Estimates, from a fitted model

Columns: ML-estimated bandgap [electron-volts]; ML-estimated atomic volume [Å³]; ML-estimated bulk modulus [GPa]; ML-estimated highest zone-centre phonon frequency [cm⁻¹]
Ho2Te3: 1.0 33 43.8 160
CaSrZnWO6: 3.6 12.1 140 850
Ba3N2: 0.8 28 36.7 440
Ca2InFeO5: 2.2 13.0 130 700
Ga4Hg11(PBr4)4: 2.5 30 18.6 400
EuMoBrO4: 2.6 17.3 53 890
Dy2ZnS4: 2.8 24 71 350
Ru0.95Fe0.05S1.95: 1.3 14.6 189 460
BaVO2N: 2.0 16.3 62 1000
K2Hg3Si2S8: 2.9 25 25.4 570
K6Na2Os3PtBr24: 1.6 31 13.3 260
Al2Pt2O7 (space group Fd-3m): 2.4 9.8 256 790
Li6Zn3Nd4O12: 4.6 11.6 112 660
EuMnS2: 1.6 23 52 290
Ag3SBr0.8I0.2 (space group Pm-3m): 1.1 22 44.4 280
NdAl3As4: 1.2 23 72 370